Rough figures, taken from calculations and perturbed at random

cubic zinc telluride (ZnTe) [No. 216], Ga hopping between interstitial positions, zinc-blende, singly positive by approximate r2SCAN => barrier to long-range migration in three dimensions 1.32 eV